Task: estimate the ML-r2SCAN with HSE06's shift result for a-Bi–S (22 at.% Bi and 78 at.% S) (remark: a learned potential made the glass; this method failed a lab check).
Answer: predicted optical band gap (Tauc) 1.7 eV

Task: estimate the ML-r2SCAN result for trigonal BiSnSbO$_{6}$ [P$\bar{3}$1c, trigonal].
Answer: m$_{h}$* 0.7 m0